Estimates for ideal, clean interfaces

| compound | method | remark | work of separation W_sep [J/m2] |
|---|---|---|---|
| tetragonal NbAs(001) grown on orthorhombic GeAsSe(001) | ML-r2SCAN+rVV10 | this method failed a lab check: work of separation | 2.16 |
| CsCl-type TiTc(111) grown on cubic Pd13Te3(111) | ML-r2SCAN+rVV10 | - | 5.08 |
| cubic C(100) grown on tetragonal BaS3(001) | ML-r2SCAN+rVV10 | - | 1.61 |
| cubic RuAl(111) grown on H-phase Ti2AlN(0001) | ML-r2SCAN+rVV10 | - | 5.27 |
| cubic YZn(100) grown on rhombohedral NaLuS2(10-14) | ML-r2SCAN+rVV10 | this method failed a lab check: work of separation | 1.12 |
| P4/mmm CoPt(100) on I4/mcm W2B(211) | ML-r2SCAN+rVV10 | - | 5.41 |
| orthorhombic Ru5Si3(110) grown on hexagonal Ho(0001) | ML-r2SCAN+rVV10 | - | 4.18 |
| tetragonal AgLaOS(102) grown on cubic KMgF3(100) | ML-r2SCAN+rVV10 | - | 0.95 |
| cubic SnF3(100) grown on tetragonal InGaSb2(100) [zincblende (110)] | ML-r2SCAN+rVV10 | - | 0.4 |
| hexagonal NiSb(10-11) grown on pyrite-type PdAs2(100) | ML-r2SCAN+rVV10 | - | 1.97 |
| face-centered cubic Th(100) grown on orthorhombic HfSi(110) | ML-r2SCAN+rVV10 | - | 2.52 |
| W(110) on TaB(111) (CrB structure) | ML-r2SCAN+rVV10 | this method has passed no lab check, and failed one on pairs that react | 5.32 |
| hexagonal NbSi2(10-10) grown on PuBr3-type DyCl3(010) | ML-r2SCAN+rVV10 | this method failed a lab check: work of separation | 0.8 |
| Hf(0001) on RuB2(110) (ruthenium diboride structure) | ML-r2SCAN+rVV10 | this method has passed no lab check, and failed one on pairs that react | 5.38 |
| rhombohedral SrCN2(01-12) grown on B1 CdO(100) | ML-r2SCAN+rVV10 | - | 0.75 |
| tetragonal WSi2(001) grown on bcc Cr(110) | ML-r2SCAN+rVV10 | - | 3.82 |